# Values estimated by a neural network (not calculations)

Compound, Method, Remark, "Effective gate work function φm,eff [eV]"
a-Al2O3/CrIr interface, ML-DFT-r2SCAN, a learned potential made the glass; this method failed a lab check, 4.57
Re3Ti on amorphous Al2O3, ML-DFT-r2SCAN, a learned potential made the glass; this method failed a lab check, 3.98
a-Al2O3/Cr3Ir interface, ML-DFT-r2SCAN, a learned potential made the glass; this method failed a lab check, 4.33
"a-ZrO2/MoOs interface, with 7 O/nm² at the interface", ML-DFT-r2SCAN, a learned potential made the glass; this method failed a lab check, 4.74
SrRh on amorphous Al2O3, ML-DFT-r2SCAN, a learned potential made the glass; this method failed a lab check, 3.28
Zr3Lu on amorphous HfO2, ML-DFT-r2SCAN, a learned potential made the glass; this method failed a lab check, 3.40
"a-HfSiO4/Cd interface, with 2 O/nm² at the interface", ML-DFT-r2SCAN, a learned potential made the glass; this method failed a lab check, 4.76
Nb3Pt on amorphous HfO2 with 7 O/nm² between them, ML-DFT-r2SCAN, a learned potential made the glass; this method failed a lab check, 4.24
a-HfO2/Hf3Zn interface, ML-DFT-r2SCAN, a learned potential made the glass; this method failed a lab check, 3.51
a-HfO2/crystalline IrC interface, ML-DFT-r2SCAN, a learned potential made the glass; this method failed a lab check, 4.65
a-HfO2/crystalline HfNbN2 interface, ML-DFT-r2SCAN, a learned potential made the glass; this method failed a lab check, 4.34
"a-ZrO2/AlCd interface, with 7 O/nm² at the interface", ML-DFT-r2SCAN, a learned potential made the glass; this method failed a lab check, 3.84
a-HfO2/PbV interface, ML-DFT-r2SCAN, a learned potential made the glass; this method failed a lab check, 4.11
a-ZrO2/crystalline Hf3ZrN4 interface, ML-DFT-r2SCAN, a learned potential made the glass; this method failed a lab check, 3.46
a-HfO2/Cu3Zr interface, ML-DFT-r2SCAN, a learned potential made the glass; this method failed a lab check, 3.73
a-HfO2/Au3Lu interface, ML-DFT-r2SCAN, a learned potential made the glass; this method failed a lab check, 3.87
a-HfO2/Sr3Cd interface, ML-DFT-r2SCAN, a learned potential made the glass; this method failed a lab check, 3.22
crystalline Cd3YN4 on amorphous ZrO2 with 7 O/nm² between them, ML-DFT-r2SCAN, a learned potential made the glass; this method failed a lab check, 4.74
a-HfO2/crystalline TaNbN2 interface, ML-DFT-r2SCAN, a learned potential made the glass; this method failed a lab check, 4.52
Au3Ru on amorphous SiO2, ML-DFT-r2SCAN, a learned potential made the glass; this method failed a lab check, 4.80
a-Al2O3/Al3Ru interface, ML-DFT-r2SCAN, a learned potential made the glass; this method failed a lab check, 3.63
a-Al2O3/crystalline RuV interface, ML-DFT-r2SCAN, a learned potential made the glass; this method failed a lab check, 4.37
a-Al2O3/crystalline PtZn interface, ML-DFT-r2SCAN, a learned potential made the glass; this method failed a lab check, 4.78
a-Al2O3/largely disordered W3Zn interface, ML-DFT-r2SCAN, a learned potential made the glass; this method failed a lab check, 4.20